# Machine-learning estimates for real and hypothetical materials

Q: What does ML-r²SCAN give for K2MoO4 (potassium molybdate) (space group R-3)?
A: The effective mass of electrons is 7.8 m_0.

Task: estimate the ML-r²SCAN result for the (11-20) face of BeO (beryllium oxide) (space group P6_3mc).
Answer: IP 7.57 eV

Task: estimate the ML-r2SCAN+rVV10 with HSE06 band edges result for Fm-3m MgS(100) on R-3m SnSb2Te4(0001).
Answer: valence band offset ΔEv (positive if lower in SnSb2Te4) -1.20 eV

Q: What does ML-r²SCAN give for Ca2AgIn (space group P4/mmm)?
A: The incompressibility is 38.6 GPa.

Q: What does ML-r2SCAN+rVV10 give for a-AsTeS (atomic ratio As:Te:S = 58:35:7) (remark: a learned potential made the glass)?
A: The formation energy per atom is 0.11 eV per atom.

Task: estimate the ML-r²SCAN result for GaAlB amorphous alloy (atomic ratio Ga:Al:B = 77:11:12) (remark: a learned potential made the glass).
Answer: formation energy per atom 0.13 eV per atom

Q: What does an ML model of the study of adsorption in HSE06+D4 (starting from r2SCAN's structures) give for Zn4NiPb (001) (space group P4/nbm)?
A: The energy change on chlorine adsorption using the HSE06 hybrid functional with Grimme's D4 dispersion is -0.57 eV.

Q: What does ML-r2SCANh give for Ni7AgZn8O16 (space group Pm)?
A: The ΔEf is -1.34 eV per atom.

Q: What does ML-HSE06 give for Ge2Pt8Se13S16 (space group P-1)?
A: The predicted E_gap is 1.26 eV.

Q: What does ML-r2SCAN+rVV10 with HSE06 band edges give for Immm Na2PtO2(001) covered by Fm-3m NdS(100) (remark: this method failed a lab check; 4f levels left out)?
A: The electron barrier height is 0.72 eV.

Q: What does ML-r²SCAN give for InHf3N5 (110) (space group Cmcm)?
A: The IP is 4.92 eV.

Q: What does ML-r2SCAN+rVV10, quasi-harmonic to first order give for AgCuMgGeTe4 (space group I-4)?
A: The mean linear thermal expansion coefficient at 300 K from r2SCAN is 7.3 ppm/°C.